# ML estimates for known or invented materials

| Formula | Space group | Case | Theory | Remark | Result |
|---|---|---|---|---|---|
| Sr2SnO4 | I4/mmm | - | ML-r2SCANh | - | static dielectric constant 24.0 |
| GaPSb (68.75% Sb)/InAsP (87.5% P) interface grown on GaAs(110) | - | - | ML-HSE06 + SOC | this method failed a lab check | hole barrier from the first layer into the second 0.86 eV |
| Li6Pt5Cd | C2/m, monoclinic | (20-1) face | an ML model of the study of adsorption in HSE06+D4 (starting from r2SCAN's structures) | - | adsorption energy of S by HSE06+D4 -2.24 eV |
| C7H4ClFO | P21/c | (100) surface, from the bulk band edges | ML-r2SCAN+rVV10 | - | ionization potential 5.84 eV |
| InP/In0.1875Al0.6875Ga0.125As0.5625Sb0.4375 interface grown on In0.125Al0.875As(001) | - | - | ML-HSE06 + SOC | this method failed a lab check | electron barrier from the first layer into the second 0.48 eV |
| Na3Li3Ti2Ni2O10 | P2_1, monoclinic | neutral oxygen-site vacancy (V_O), O-rich | ML-r2SCAN | - | formation energy 1.73 eV |
| Cu(F) alloy at 400 K | - | - | ML-r2SCAN | - | free energy of segregation to grain boundaries -1.01 eV |
| InAs3O9 | Cc, monoclinic | (110) face | ML-r2SCAN | - | ionization potential 8.13 eV |
| Pn-3m Cu2O(110) on Fm-3m GeTe(111) | - | - | ML-r2SCAN+rVV10 | this method failed a lab check | work of separation 1.26 J/m² |
| Cu2HgSnSe4 | Pmn21 | - | ML-HSE06 | - | predicted band gap 0.30 eV |
| Zn3In13Co2Pd2Rh9 | Pc, monoclinic | - | ML-r2SCAN | - | plasma frequency 3.33 eV |
| Ag2BiAlS4 | Pmn2_1, orthorhombic | - | ML-r2SCAN | - | hole mass 0.99 m_e |
| amorphous Si94B6 oxynitride with 85% N | - | - | ML-r2SCAN | a learned potential made the glass | static dielectric constant 7.8 |
| a-Al0.8Dy0.2O1.5/In2AsP | - | - | ML-r2SCAN with hybrid band edges | a learned potential made the glass; this method failed a lab check; 4f levels left out | electron barrier 3.18 eV |
| bcc Nb | - | dilute Ti solute | ML-r2SCAN | - | heat of solution from its element 0.20 eV |
| ErGa2 on top of Si(111), with interfacial Ga | - | - | ML-r2SCAN with HSE06 band edges | this method failed a lab check; 4f levels left out | electron barrier 0.42 eV |